A fitted model's guesses for real and hypothetical materials (not first-principles results)

AuGa on AlP(001) by ML-r2SCAN with HSE06 band edges (remark: this method failed a lab check) → electron injection barrier 0.87 eV
Lu5Si3/O-terminated diamond(111) metal-semiconductor junction by ML-r2SCAN with HSE06 band edges (remark: this method failed a lab check) → electron injection barrier 3.68 eV
Nb2Se3 on Ge(111) by ML-r2SCAN with HSE06 band edges (remark: this method failed a lab check) → electron injection barrier 0.53 eV
Sc2Sb/Ge(001) metal-semiconductor junction by ML-r2SCAN with HSE06 band edges (remark: this method failed a lab check) → electron injection barrier 0.28 eV
ScNi2/InP(001) metal-semiconductor junction by ML-r2SCAN with HSE06 band edges (remark: this method failed a lab check) → electron injection barrier 0.15 eV
NiAs2 on Si(110) by ML-r2SCAN with HSE06 band edges (remark: this method failed a lab check) → electron injection barrier 0.56 eV
ZrRuSi/O-terminated diamond(110) metal-semiconductor junction by ML-r2SCAN with HSE06 band edges (remark: this method failed a lab check) → electron injection barrier 3.76 eV
NbH2/F-terminated diamond(110) metal-semiconductor junction by ML-r2SCAN with HSE06 band edges (remark: this method failed a lab check) → electron injection barrier 0.84 eV
CoSn2/Ga2AsSb(001) metal-semiconductor junction by ML-r2SCAN with HSE06 band edges (remark: this method failed a lab check) → electron injection barrier 0.19 eV
LaIr2/ZnO(000-1) metal-semiconductor junction by ML-r2SCAN with HSE06 band edges (remark: this method failed a lab check) → electron injection barrier 0.05 eV
MgAg on 4H-SiC(0001) by ML-r2SCAN with HSE06 band edges (remark: this method failed a lab check) → electron injection barrier 1.43 eV
TaRu on InP(110) by ML-r2SCAN with HSE06 band edges (remark: this method failed a lab check) → electron injection barrier 0.31 eV